## MnCr2S4 (C2/m, #12)
ML-r²SCAN results
average phonon frequency ⟨ω⟩: 236 cm⁻¹

## MgCu2Au (Pmmn, #59)
ML-r²SCAN results
plasmonic figure of merit −ε′/ε″ at 633 nm: 1.91

## ScZrPtIn (Amm2, #38)
ML-r²SCAN results
Fermi-surface rms average of vF: 3.62 ×10⁵ m/s

## Li2MgTiS4 (I-42m, #121)
ML-r²SCAN results
effective mass of the electron polaron: 2.09 mₑ